Output of a DFT surrogate for possibly hypothetical materials (not simulated directly).

Cs3AgAu2As2 [C2/m, No. 12], Ga interstitial defect (Ga_{i})
functional: an ML model of the study of a defect (r²SCAN+rVV10, against HSE06's band edges)
remark: further charges may be stable
formation energy of the defect with the Fermi level at mid-gap, under growth conditions that favour it: 2.18 eV

Y3OW [C2/m, No. 12]
functional: ML-DFT (r2SCAN)
B_0: 86 GPa

Tc [P6_3/mmc, No. 194], dilute-limit Bi incorporation
functional: ML-DFT (r2SCAN)
E_sol relative to the pure solute element: 2.04 eV

(Hf0.6Zr0.33Ti0.07)O2 glass
functional: ML-r²SCAN+rVV10
remark: a learned potential made the glass
density ρ: 7.83 g/cm³

Co3CrO8 [Pmn2_1, No. 31]
functional: ML-r²SCAN+U
B_0: 170 GPa

junction between AgNbO3 and Na0.5K0.5TaO3, (001) orientation, at the in-plane lattice constant of NaTa0.5Sb0.5O3
functional: an ML model of a dielectric-dependent hybrid + spin-orbit coupling
remark: this method failed a lab check
conduction band step from the first layer to the second layer: 0.77 eV

La25.4Si12.9Mg3.3O40.2N18.1 glass
functional: ML-hybrid DFT (HSE06)
remark: a learned potential made the glass
predicted band gap including tail states: 3.76 eV

W [Im-3m], dilute Ti solute
functional: ML-DFT (r2SCAN)
E_sol relative to the pure solute element: -0.75 eV

amorphous Si73Fe27 oxide
functional: ML-r²SCAN+rVV10
remark: a learned potential made the glass
density ρ: 2.68 g/cm³

MgPt on amorphous Al2O3
functional: ML-DFT (r2SCAN)
remark: a learned potential made the glass
unrelaxed work of adhesion: 1.90 J m-2

PtSb(10-11)/InGaP2(112) [zincblende (110)]
functional: ML-r²SCAN+rVV10
remark: this method failed a lab check
work of separation per unit area: 1.50 J m-2

Fe20TiO32 [R32, No. 155]
functional: ML-DFT (r2SCAN)
static relative permittivity: 22.0

KNaCeBr6 [P-31c, No. 163]
functional: ML-hybrid DFT (HSE06)
predicted energy band gap: 2.63 eV

Ga46.4O21.4N32.1 glass
functional: ML-r²SCAN+rVV10
remark: a learned potential made the glass
tensile modulus: 137 GPa

La(001)/Li-terminated γ-LiAlO2-structured LiAlO2(101) stack
functional: ML-r²SCAN+rVV10 with HSE06 band edges
Schottky barrier Φ_n: 1.13 eV

largely disordered CaZr on amorphous ZrO2 with 7 O/nm² between them
functional: ML-DFT (r2SCAN)
remark: a learned potential made the glass; this method failed a lab check
effective work function (EWF): 3.49 eV